Machine-learning estimates, not calculations

Within ML-estimated HSE06, the Ga–vacancy complex (GaO–VO) in tetragonal strontium titanium trioxide (remark: shallow levels aren't counted) is found to have an E_c − ε(7+/5+) of 1.73 eV.